Rough figures, taken from calculations and perturbed at random

| Crystal | System | Method | Binding energy (positive if they attract) (Be_Ga(-1) + S_N(+1) → Be_Ga–S_N(0)) [eV] |
|---|---|---|---|
| alpha-GaN | Be on Ga's site next to S on N's site | approximate HSE06 | 1.32 |